Estimated by a model fitted to DFT

[estimated r2SCAN+rVV10] orthorhombic AuSn₄(001) grown on rhombohedral NaYS₂(0001) (remark: this method failed a lab check: work of separation): W_sep = 0.4 J m-2
[estimated r2SCAN+rVV10] C2/m HgCdO2(100) on P4/ncc Sr3SiO5(101): W_sep = 1.3 J m-2